formula, space group, system, method, formation energy [eV]
CoBO3, P6322, "neutral O vacancy, O-rich", ML-DFT (r2SCAN), 4.33